- orthorhombic SrGa2GeAs4 [Pmma], antisite strontium on the gallium sublattice (Sr(Ga)), in the growth that favours it most: ML-r2SCAN with HSE06 band edges (remark: further charges may be stable) formation energy (E_F = E_g/2) 2.14 eV
- CsAg5Te3 [P42/mnm], I on Te's site, in the growth that favours it most: ML-r2SCAN+rVV10 with HSE06 band edges (remark: further charges may be stable) formation energy (E_F = E_g/2) 0.79 eV
- orthorhombic AgHg2BS4 [Pmn2_1], arsenic replacing sulfur (As(S)): an ML model of the study of a defect (r2SCAN, against HSE06's band edges) (remark: further charges may be stable) defect formation energy at mid-gap under the most favorable growth conditions 1.08 eV
- cubic AgLaTe2 [Fd-3m], tellurium-site vacancy (V(Te)), in the growth that favours it most: ML-r2SCAN+rVV10 with HSE06 band edges (remark: further charges may be stable) formation energy (E_F = E_g/2) 2.75 eV
- cubic IrPS [P2_13], oxygen replacing sulfur (O(S)), in the growth that favours it most: ML-r2SCAN with HSE06 band edges (remark: further charges may be stable) formation energy (E_F = E_g/2) 1.23 eV
- Cu2CdSnTeSe3 [Cm], Mn on Sn's site, in the growth that favours it most: ML-r2SCAN+rVV10 with HSE06 band edges (remark: further charges may be stable) formation energy (E_F = E_g/2) 0.83 eV
- orthorhombic dibarium silicate [Pnma], potassium replacing barium (K(Ba)), in the growth that favours it most: ML-r2SCAN with HSE06 band edges (remark: further charges may be stable) formation energy (E_F = E_g/2) -1.22 eV
- orthorhombic CaBe2Ge2O7 [Pmn2_1], gallium replacing oxygen (Ga(O)), in the growth that favours it most: ML-r2SCAN with HSE06 band edges (remark: further charges may be stable) formation energy (E_F = E_g/2) 3.85 eV
- monoclinic BaSi(PO4)2 [C2/m], hydrogen replacing oxygen (H(O)), in the growth that favours it most: ML-r2SCAN with HSE06 band edges (remark: further charges may be stable) formation energy (E_F = E_g/2) 2.01 eV
- HgSe [P3221], Te on Se's site, in the growth that favours it most: ML-r2SCAN+rVV10 with HSE06 band edges (remark: further charges may be stable) formation energy (E_F = E_g/2) 0.06 eV
- monoclinic MgCa2S3 [Cc], phosphorus replacing sulfur (P(S)): an ML model of the study of a defect (r2SCAN+rVV10, against HSE06's band edges) (remark: further charges may be stable) defect formation energy at mid-gap under the most favorable growth conditions 1.24 eV
- rhombohedral Bi3GaTe6 [R3m], bismuth-site vacancy (V(Bi)), in the growth that favours it most: ML-r2SCAN+rVV10 with HSE06 band edges (remark: further charges may be stable) formation energy (E_F = E_g/2) 0.70 eV